Machine-learning estimates, not calculations

A complex of sulfur incorporated on the nitrogen sublattice and antimony incorporated on the aluminum sublattice (S_N–Sb_Al) in 2H-AlN was studied in ML-estimated HSE06, where its binding energy (S_N[+] + Sb_Al[0] → (S_N–Sb_Al)[+], positive if bound) equals 0.47 eV.

A complex of arsenic incorporated on the nitrogen sublattice and sodium incorporated on the boron sublattice (As_N–Na_B) in hexagonal BN was studied in ML-estimated HSE06 (remark: shallow levels aren't counted), where its (2+/3+) charge transition level above the VBM equals 0.46 eV.

Within estimated HSE06, a complex of copper incorporated on the silicon sublattice and nitrogen incorporated on the oxygen sublattice (Cu_Si–N_O) in low quartz (SiO₂) is found to have a binding energy (Fermi energy at the valence band edge, positive if bound) of 4.21 eV.

Within ML-HSE06, a complex of boron incorporated on the hafnium sublattice and a fluorine interstitial (B_Hf–Fᵢ) in m-HfO₂ is found to have a binding energy (Fermi level at the host's own trapped hole's level, positive if bound) of 0.71 eV.

A complex of a substitutional iron impurity and a substitutional sulfur impurity (Fe_C–S_C) in C [Fd3̄m, cubic] was studied in surrogate HSE06 (remark: shallow levels aren't counted), where its (-/0) charge transition level above the VBM equals 4.63 eV.

A complex of boron incorporated on the carbon sublattice and a sodium interstitial (B_C–Naᵢ) in 4H-SiC was studied in estimated HSE06 (remark: shallow levels aren't counted), where its (0/+) charge transition level above the VBM equals 0.21 eV.

Within ML-estimated HSE06, a complex of aluminum incorporated on the germanium sublattice and sulfur incorporated on the oxygen sublattice (Al_Ge–S_O) in hexagonal GeO₂ is found to have a binding energy (Al_Ge[-] + S_O[0] → (Al_Ge–S_O)[-], positive if bound) of 0 eV.

Within surrogate HSE06, Si on Zr's site next to interstitial Cu in monoclinic ZrO2 [P21/c] (remark: shallow levels aren't counted) is found to have a (2+/3+) charge transition level above the VBM of 0.53 eV.